Surrogate-model predictions

Crystal	Functional	Remark	Work of separation [J/m²]
bcc Mo(110) on top of rhombohedral KLaO<sub>2</sub>(10-14)	surrogate r2SCAN+rVV10	this method failed a lab check: work of separation	1
monoclinic Ni<sub>3</sub>Sn<sub>4</sub>(001) on top of tetragonal AgGaSe<sub>2</sub>(101)	surrogate r2SCAN+rVV10	this method failed a lab check: work of separation	1
cubic BP(110) on top of antifluorite Mg<sub>2</sub>Si(110)	surrogate r2SCAN+rVV10	-	1.6
cubic PbTe(100) on top of hexagonal CdSe(11-20)	surrogate r2SCAN+rVV10	-	0.3
P42/mnm ZnF2(101) on I-42d CuInTe2(110)	surrogate r2SCAN+rVV10	-	0.4
cubic Rb<sub>2</sub>PbCl<sub>6</sub>(111) on top of rhombohedral BaSiF<sub>6</sub>(11-20)	surrogate r2SCAN+rVV10	-	0.3
fcc Au(100) on top of cubic Pd<sub>3</sub>Sn(111)	surrogate r2SCAN+rVV10	-	2.6
hexagonal TaB<sub>2</sub>(10-11) on top of orthorhombic ZrTe<sub>5</sub>(010)	surrogate r2SCAN+rVV10	-	0.5
rhombohedral KTbS<sub>2</sub>(10-14) on top of tetragonal SnO<sub>2</sub>(101)	surrogate r2SCAN+rVV10	-	0.8
Cmcm Sr2Ta2O7(010) on P4/nmm ThOTe(001)	surrogate r2SCAN+rVV10	-	0.3
bcc W(110) on top of orthorhombic TlF(100)	surrogate r2SCAN+rVV10	this method failed a lab check: work of separation	0.7
Ni(001) on a PdSi(111) substrate	surrogate r2SCAN+rVV10	this method has passed no lab check, and failed one on pairs that react	4.2